Values estimated by a neural network for known or invented materials (not first-principles results)

We ran ML-r²SCAN with HSE06 band edges on a film of ZrCu5 on boron arsenide (001) (remark: this method failed a lab check) and found that its n-type Schottky barrier height is 1.16 eV.